Estimated by a model fitted to DFT

estimated r2SCAN+rVV10 gives La<sub>2</sub>Si<sub>2</sub>O<sub>7</sub>(011) [P2<sub>1</sub>/c] covered by SiS<sub>2</sub>(010) [Ibam] a work of separation of 0.29 J/m².
estimated r2SCAN+rVV10 gives MoB<sub>2</sub>(10-11) [R-3m] covered by Nb<sub>3</sub>Si(100) [P4<sub>2</sub>/n] a work of separation of 4.53 J/m².
estimated r2SCAN+rVV10 gives ZnS(110) [F-43m] covered by FeP<sub>2</sub>(101) [Pnnm] a work of separation of 0.87 J/m².
estimated r2SCAN+rVV10 predicts that Pm-3m RuAl(111) on P63mc ZnS(0001)B (remark: this method failed a lab check: work of separation) has a work of separation of 2.32 J/m².
estimated r2SCAN+rVV10 gives LaZn(111) [Pm-3m] covered by Ag(100) [Fm-3m] a work of separation of 2.01 J/m².
estimated r2SCAN+rVV10 predicts that Ta(110) on Pd-terminated PdCoO<sub>2</sub>(0001) (delafossite type) (remark: this method has passed no lab check, and failed one on pairs that react) has a work of separation of 6.02 J/m².
estimated r2SCAN+rVV10 gives Li<sub>2</sub>O(111) [Fm-3m] covered by KCuO<sub>2</sub>(110) [Cmcm] a work of separation of 0.57 J/m².
estimated r2SCAN+rVV10 gives I4/mmm NbGa3(112) on Cmcm InPO4(011) (remark: this method failed a lab check: work of separation) a work of separation of 1.42 J/m².
estimated r2SCAN+rVV10 gives NdGaO<sub>3</sub>(001) [Pnma] covered by TiSi<sub>2</sub>(021) [Cmcm] (remark: this method failed a lab check: work of separation) a work of separation of 1.47 J/m².
estimated r2SCAN+rVV10 gives P42/mnm MgF2(101) on I4/mmm Sr2ZnN2(001) a work of separation of 0.47 J/m².
estimated r2SCAN+rVV10 gives LaCd(100) [Pm-3m] covered by LaTe(100) [Fm-3m] a work of separation of 1.18 J/m².
estimated r2SCAN+rVV10 gives Fd-3m YIr2(111) on P63mc PbI2(0001) [4H polytype] (remark: this method failed a lab check: work of separation) a work of separation of 1.23 J/m².
estimated r2SCAN+rVV10 predicts that P63/mcm Ti5Si3(0001) on P63mc ZnS(10-10) [4H polytype] (remark: this method failed a lab check: work of separation) has a work of separation of 1.78 J/m².
estimated r2SCAN+rVV10 predicts that Ti<sub>2</sub>GaN(0001) [P6<sub>3</sub>/mmc] covered by Na(100) [Im-3m] has a work of separation of 1.44 J/m².
estimated r2SCAN+rVV10 gives HfSiO<sub>4</sub>(100) [I4<sub>1</sub>/amd] covered by Pt<sub>2</sub>Si<sub>3</sub>(0001) [P6<sub>3</sub>/mmc] (remark: this method failed a lab check: work of separation) a work of separation of 1.19 J/m².
estimated r2SCAN+rVV10 predicts that ZnGeAs<sub>2</sub>(101) [I-42d] covered by MoS<sub>2</sub>(0001) [P6<sub>3</sub>/mmc] has a work of separation of 0.23 J/m².
estimated r2SCAN+rVV10 predicts that P63/mcm Ta5N6(0001) on I4/mcm Hf2Ge(112) has a work of separation of 3.76 J/m².
estimated r2SCAN+rVV10 predicts that Be(0001) on Ti-terminated CaTiO<sub>3</sub>(010) (orthorhombic perovskite type) (remark: this method failed a lab check: a work of adhesion's change between two substrates) has a work of separation of 1.55 J/m².
estimated r2SCAN+rVV10 predicts that Sr<sub>3</sub>SiO(010) [Pnma] covered by Cr<sub>3</sub>Si(100) [Pm-3n] (remark: this method failed a lab check: work of separation) has a work of separation of 1.68 J/m².
estimated r2SCAN+rVV10 predicts that TiSi<sub>2</sub>(021) [Cmcm] covered by Cu(111) [Fm-3m] has a work of separation of 2.89 J/m².
estimated r2SCAN+rVV10 predicts that BaSe(100) [Fm-3m] covered by InPO<sub>4</sub>(011) [Cmcm] has a work of separation of 0.86 J/m².
estimated r2SCAN+rVV10 predicts that MgAu(110) [Pm-3m] covered by Mo<sub>3</sub>Si(110) [Pm-3n] has a work of separation of 2.85 J/m².
estimated r2SCAN+rVV10 gives P63/mmc RhTe(10-11) on R-3m Bi(01-15) a work of separation of 1.3 J/m².
estimated r2SCAN+rVV10 gives HfS<sub>2</sub>(0001) [P-3m1] covered by Au(110) [Fm-3m] (remark: this method failed a lab check: work of separation) a work of separation of 0.7 J/m².